Estimates for ideal, clean interfaces

[estimated r²SCAN+rVV10] Pm-3m SrTiO3(110) on Fm-3m Li2Te(111): ideal work of separation (W_sep) = 0.6 J/m2
[estimated r²SCAN+rVV10] tetragonal BaNb4O6(100) on B2 ThTe(110): ideal work of separation (W_sep) = 2.2 J/m2
[estimated r²SCAN+rVV10] P63/mmc ZrNi3(0001) on Im-3m Mo(100): ideal work of separation (W_sep) = 4.2 J/m2
[estimated r²SCAN+rVV10] Pm-3n Nb3Ge(100) on I4/mmm NbGa3(112): ideal work of separation (W_sep) = 3.5 J/m2
[estimated r²SCAN+rVV10] tetragonal NbTe4(110) on orthorhombic La4O4Se3(110) (remark: this method failed a lab check: work of separation): ideal work of separation (W_sep) = 0.7 J/m2
[estimated r²SCAN+rVV10] V-terminated 211 MAX-structured V2AlC(0001) with an Au(111) overlayer (remark: this method has passed no lab check, and failed one on pairs that react): separation work = 4.2 J/m2
[estimated r²SCAN+rVV10] tetragonal Mo3B2(110) on tetragonal SrHBr(001) (remark: this method failed a lab check: work of separation): ideal work of separation (W_sep) = 0.6 J/m2
[estimated r²SCAN+rVV10] R-3c AlF3(10-14) on Fm-3m NaH(100): ideal work of separation (W_sep) = 0.5 J/m2
[estimated r²SCAN+rVV10] Pm-3m ScRh3(110) on P4/nmm Bi2OS2(001) (remark: this method failed a lab check: work of separation): ideal work of separation (W_sep) = 2 J/m2
[estimated r²SCAN+rVV10] Pm-3m HoMg(110) on Fm-3m Ag(111): ideal work of separation (W_sep) = 2.2 J/m2
[estimated r²SCAN+rVV10] hexagonal close-packed Os(0001) on trigonal Se(10-10) (remark: this method failed a lab check: work of separation): ideal work of separation (W_sep) = 2.8 J/m2
[estimated r²SCAN+rVV10] P-6m2 MoC(11-20) on Fm-3m Al(111): ideal work of separation (W_sep) = 3.8 J/m2